Calculated results with some random noise added

With approximate HSE, we obtain for a hydrogen–hafnium defect pair (H_i–Hf_Si) in alpha-quartz SiO2 in No. 154 a (1-/1+) charge transition level above the VBM of 4.93 eV. With approximate HSE, we obtain for a zirconium–nitrogen defect pair (Zr_Al–N_O) in corundum (Al2O3) a (2-/1-) charge transition level above the VBM of 7.75 eV. With approximate HSE, we obtain for a substitutional niobium impurity at the zirconium site (Nb_Zr) in monoclinic ZrO2 in No. 14 a (0/1+) charge transition level above the VBM of 3.61 eV. With approximate HSE, we obtain for Ga on As's site next to Sn on Ga's site in zinc-blende GaAs in F-43m (remark: Ga_As–Sn_Ga(+1) can rearrange into a lower defect; Ga_As–Sn_Ga(0) can rearrange into a lower defect) a (0/1+) charge transition level above the VBM of -0.51 eV.